Estimates, from a fitted model

Columns: ML-estimated band gap [eV]; ML-estimated Debye temperature θ_D [K]; ML-estimated thermal conductivity [W/m·K]; ML-estimated coefficient of thermal expansion [10⁻⁶ K⁻¹]; ML-estimated enthalpy of formation ΔH_f [eV/atom]
Er4Ta2O11: 4.6, 410, 2.06, 8.5, -3.69
Cs2AgAu3I8: 1.7, 86, 0.240, 33.5, -0.59
Cs2Ho2Cd2Bi2Se9: 1.5, 170, 0.52, 15.7, -1.16
In0.75Al0.25As: 0.9, 270, 7.1, 5.4, -0.37
Al0.3Ga1.7CuS3.5: 2.4, 340, 2.47, 8.6, -0.89
In5Sn0.5Si0.5Sb3Te: 0.35, 190, 1.42, 8.5, -0.16
CaIr0.5Te0.5O3: 1.1, 360, 2.38, 11.3, -2.05
KTi2GaO6: 3.5, 520, 2.88, 8.2, -2.87
Cs3Ag3As2: 1.6, 130, 0.66, 35.1, -0.38
SrY1.9Ho0.1CuO5: 2.3, 450, 2.51, 9.5, -3.08
PdSiO: 1.6, 400, 7.3, 8.9, -1.38
V0.44Na3Nb1.56S11: 1.7, 240, 1.29, 23.5, -0.88
Ge0.81Sn0.19 (Fd-3m, #227): 0.41, 310, 8.4, 6.3, 0.01
Sr2CrCoO6: 0.9, 410, 2.21, 12.3, -2.37
Na2In2SnSe6: 2.2, 160, 0.99, 14.1, -0.78
Ca0.48Sn0.52Se: 1.1, 240, 1.26, 16.3, -1.28
Bi0.3Sn0.7Se0.4S0.6: 0.65, 190, 0.58, 14.5, -0.45
P3Cl8: 4.7, 150, 1.36, 35.7, -0.78
Be2TaN3 (Cmc21, #36): 2.9, 610, 10.4, 6.1, -1.18
Mg0.873Mn0.097Ga1.98O4: 4.5, 620, 9.3, 7.0, -2.51
Sr3Sb0.8As1.2: 1.2, 230, 1.19, 16.1, -1.20
LiLaSe2 (R-3m, #166): 2.6, 230, 1.81, 17.2, -1.95
Co0.95Ga0.05O (P63mc, #186): 2.9, 470, 7.0, 10.8, -1.32
Li4MnAsHO5: 4.1, 450, 1.83, 17.3, -1.94